Read every value below as a machine-learned estimate of what the stated method would give, not as a calculation or measurement. Some random noise has been added.

If ML-predicted HSE is used for the As-W pair (As_Si–W_i) in zinc-blende Si0.5Ge0.5 (chemically ordered alloy), the resulting pair binding energy (positive if bound) for neutral defects is -0.3 eV.
Density functional theory with ML-predicted HSE puts the total complex binding energy (summed formation energies of the neutral constituents minus that of the neutral cluster) for a single Bi2InV defect in diamond-cubic Ge (Fd-3m) at about 4.2 eV.
Q: What is the ML-predicted HSE E_bind for neutral pair from neutral constituents (energy released on pairing) for a defect pair of substitutional Au and Ag at an interstitial site in diamond cubic Si (Fd-3m, no. 227)? A: about 1.08 eV.
The table lists the ML-predicted HSE trap binding energy (last interstitial only, all species neutral, positive if trapped) for the defect in Si-I made by adding one nickel atom in an interstitial position to a cluster of four Al substituted next to a vacancy as 1.6 eV.
Using ML-predicted HSE, we find that the binding energy (isolated defects minus complex) for neutral pair from neutral constituents for a defect pair of rhenium at a substitutional site and scandium in an interstitial position (Re_{Si}–Sc_{i}) in diamond cubic Si is 2.1 eV.
In ML-predicted HSE, the binding energy E_b (neutral defects, positive = bound) associated with F in an interstitial position complexed with a substitutional Fe dopant in elemental silicon-I is about 1.44 eV.
With exchange and correlation described by ML-predicted HSE, the association energy for neutral defects (positive = bound) for Br on Si's site next to interstitial Na in diamond cubic Si (Fd-3m) is 1.3 eV.
Here the interstitial trapping energy for a single Te3V defect in diamond cubic Si with the hafnium interstitial attached (remark: all defects neutral) is given by ML-predicted HSE as 1.13 eV.
The ML-predicted HSE complex binding energy for neutral defects (energy cost of separating the pair) for the complex formed by a platinum interstitial defect and a copper interstitial defect in Ge is 0.7 eV.
The ML-predicted HSE functional places the binding energy (neutral pair from neutral constituents, energy cost of separating the pair) for a Ru_i-Sr_Si pair in diamond cubic silicon (Fd-3m) at about 2.80 eV.
Within ML-predicted HSE, the association energy (positive means attraction) for neutral pair from neutral constituents for Pt on Ge's site next to Sr on Ge's site in diamond-cubic Ge (Fd-3m) comes to about 1.7 eV.
The short answer is that the ML-predicted HSE pair binding energy (neutral defects, positive = bound) for an As$_\text{Si}$-Zr$_\text{Si}$ pair in diamond cubic Si (Fd$\bar{3}$m) is about 0.9 eV.
